Output of a DFT surrogate (not calculations).

[ML-r2SCAN+rVV10] cubic BaMoO3(110) on 2H-AgAlO2(10-10) (remark: this method failed a lab check): work of separation = 1.12 J m-2
[ML-r2SCAN+rVV10] fcc Ag(111) on trigonal MgI2(0001) (remark: this method failed a lab check): work of separation = 0.37 J m-2